ML estimates for possibly hypothetical materials (not first-principles results)

[ML-r²SCAN] amorphous Ge90Ta10 oxide (remark: a learned potential made the glass): formation energy = -2.21 eV atom⁻¹
[ML-r²SCAN] W3Rh2C2(0001) (#164): surface formation energy = 1.81 J m⁻²
[ML-r²SCAN] ordered SrTa2Al7.5Ga4.5O24 (#2): electronic part of the relative permittivity at the r²SCAN level = 3.53
[ML-GGA-PBEsol] ZnNi6N2O (#123): ρ(300 K) = 56 μΩ cm
[ML-r2SCAN+rVV10] TlAgTe(001)/V2MoO8(010) interface (remark: this method failed a lab check): W_sep = 0.80 J m⁻²
[ML-HSE] B3NbO7(102) (#2), from the bulk band edges: E_vac − E_VBM = 8.89 eV
[ML-r2SCAN+rVV10] MgSb2S4 (#12): electron effective mass = 0.44 m_e
[ML-r²SCAN] CaAlGeF (#129): effective mass of holes = 0.40 m_e
[ML-r²SCAN] Ba2Hf5V4GeO24 (P-1): isotopically pure average lattice thermal conductivity at room temperature (r2SCAN, BTE) = 1.45 W m-1 K-1
[ML-r2SCAN with HSE06's shift] a-Ti42Ge26Te32 (at.%) (remark: a learned potential made the glass; this method failed a lab check): estimated band gap energy by the Tauc method = 1.72 eV
[ML-r2SCAN+rVV10] P63/mmc Mo2GaC(0001) on F-43m ZnSe(110) (remark: this method failed a lab check): W_sep = 2.39 J m⁻²
[ML-r²SCAN] Li3ReH8 (#121): high-frequency dielectric constant = 3.83
[ML-HSE06+D3] CuInGe2P4 (I-42m): static dielectric constant = 13.5
[ML-r²SCAN] RbCsU2S5 (#62), evaluated at temperature T = 300 K: lattice thermal conductivity κ_pure of isotopically pure material = 0.97 W m-1 K-1
[ML-r²SCAN] RbSr4F7 (#1): electron effective mass = 0.62 m_e
[ML-r2SCAN+rVV10] Mg6Co4Sb9As6N (#164): shear modulus = 44.0 GPa